{"formula": "Ba4Fe2Bi2Se5S11", "sg": "Pnma, No. 62", "case": "(001) facet, from the bulk band edges", "xc": "ML-HSE06", "ionization potential (IP) [eV]": 5.8}
{"formula": "tarapacaite (potassium chromate)", "case": "(001) facet, from the bulk band edges", "xc": "ML-r²SCAN", "ionization potential (IP) [eV]": 5.8}
{"formula": "Cs2Na2B10O17", "sg": "C2/c, No. 15", "case": "(11-1) facet, from the bulk band edges", "xc": "ML-r²SCAN", "ionization potential (IP) [eV]": 6.6}
{"formula": "CaMgRh2O5", "sg": "P2_1/m, No. 11", "case": "(001) facet, from the bulk band edges", "xc": "ML-r²SCAN", "ionization potential (IP) [eV]": 3.5}
{"formula": "MgRuO2", "sg": "P6_3/mmc, No. 194", "case": "(11-20) facet, from the bulk band edges", "xc": "ML-r²SCAN+U", "ionization potential (IP) [eV]": 4.2}
{"formula": "MgHPO3·6H2O", "sg": "R3, No. 146", "case": "(11-20) facet, from the bulk band edges", "xc": "ML-HSE06", "ionization potential (IP) [eV]": 7.8}
{"formula": "Li5NiOF5", "sg": "P4/mmm, No. 123", "case": "(104) facet, from the bulk band edges", "xc": "ML-HSE06", "ionization potential (IP) [eV]": 5.8}
{"formula": "KNaOsF6", "sg": "P312, No. 149", "case": "(2-1-12) facet, from the bulk band edges", "xc": "ML-r²SCAN", "ionization potential (IP) [eV]": 5.2}
{"formula": "NaYRuH6", "sg": "F-43m, No. 216", "case": "(311) facet, from the bulk band edges", "xc": "ML-r²SCAN", "ionization potential (IP) [eV]": 5.1}
{"formula": "KB5O7(OH)2·H2O", "sg": "P21/c", "case": "(102) surface, from the bulk band edges", "xc": "ML-r²SCAN", "ionization potential (IP) [eV]": 7.5}
{"formula": "CdTiO3 (cadmium titanate)", "sg": "R-3, No. 148", "case": "(10-17) facet, from the bulk band edges", "xc": "ML-r²SCAN+U", "ionization potential (IP) [eV]": 7.1}
{"formula": "CdSr4O5", "sg": "I-4m2, No. 119", "case": "(1110) facet, from the bulk band edges", "xc": "ML-r²SCAN", "ionization potential (IP) [eV]": 3.9}
{"formula": "Sr3CaSn2", "sg": "Ibam", "case": "(010) surface, from the bulk band edges", "xc": "ML-HSE06", "ionization potential (IP) [eV]": 2.5}
{"formula": "CaRuO4", "sg": "I4_1/a, No. 88", "case": "(001) facet, from the bulk band edges", "xc": "ML-HSE06", "ionization potential (IP) [eV]": 7.2}
{"formula": "Ni2CdTeO6", "sg": "Cc, No. 9", "case": "(010) facet, from the bulk band edges", "xc": "ML-r²SCAN", "ionization potential (IP) [eV]": 6.5}
{"formula": "ZnTeSe3", "sg": "Pnma", "case": "(100) surface, from the bulk band edges", "xc": "ML-HSE06", "ionization potential (IP) [eV]": 5.6}